## monoclinic Al₂O₃(100) covered by 1T'-MoTe₂(001)
ML-r²SCAN+rVV10 with HSE06 band edges results
remark: this method failed a lab check
electron Schottky barrier: 3.47 eV

## Fm-3m Pt(100) on Fm-3m BaO(100)
ML-r²SCAN+rVV10 with HSE06 band edges results
remark: this method failed a lab check
electron Schottky barrier: 1.20 eV

## Pm-3m RuAl(111) on I41/amd ScPO4(110)
ML-r²SCAN+rVV10 with HSE06 band edges results
remark: this method failed a lab check
electron Schottky barrier: 2.01 eV

## Fm-3m ScS(100) on I-42d CdSnP2(110)
ML-r²SCAN+rVV10 with HSE06 band edges results
remark: this method failed a lab check
electron Schottky barrier: 0.36 eV